Neural-network predictions for materials that may not exist (not calculations)

With ML-r2SCAN+rVV10, we obtain for ReOCl2 (Immm) (remark: without LO-TO splitting) a highest phonon wavenumber at q = 0 (without LO–TO splitting) of 702 cm-1. Calculations on Cs3Sr2PaSe6 (C2/m) with ML-r2SCAN+rVV10 (remark: without LO-TO splitting) yield a highest phonon wavenumber at q = 0 (without LO–TO splitting) of 196 cm-1.